ML estimates

| crystal | symmetry | theory | remark | result |
|---|---|---|---|---|
| In0.125Ga0.875As0.1875Sb0.8125/In0.1875Al0.125Ga0.6875Sb on GaSb(001) | - | ML-HSE06 with spin–orbit coupling | this method failed a lab check | valence band offset of the first layer with respect to the second layer -0.06 eV |
| IrBa₆O(10-10) slab | P-31m | ML-r²SCAN | - | work function φ 2.24 eV |